Neural-network predictions for known or invented materials (not simulated directly)

| crystal | theory | remark | effective work function [eV] |
|---|---|---|---|
| crystalline MoNi on amorphous ZrO2 | ML-r2SCAN | a learned potential made the glass; this method failed a lab check | 4.11 |